* SrCu2Se2 (space group P-3m1): ML-r2SCAN meta-GGA mean longitudinal polar phonon 23 meV
* CaNb3Ga4Pd2Pt6Rh (space group P2/m): ML-r2SCAN meta-GGA interband ε2 (0.75 eV) 39
* Sc4Pd3Al2 (space group C2/m): ML-r2SCAN meta-GGA sunlight absorbed by an opaque piece 43 %
* Li (110)/LaScO3 (001) interface: ML-r²SCAN+rVV10 spacing 1.5 Å
* Al5Ir3 (space group P4/mmm): ML-r2SCAN meta-GGA resistivity times mean free path along worst axis 36 ×10⁻¹⁶ Ω m²
* LaAgGa4 (space group Cmcm): ML-r2SCAN meta-GGA reflectance (633 nm) 69 %
* Hf2Ni2Mg (space group P42/mnm): ML-r2SCAN meta-GGA reflectance (450 nm) 52 %
* Ba6Co4Te3Mo4Pd4 (space group P2/c): ML-r2SCAN meta-GGA cohesive energy 4.1 eV/atom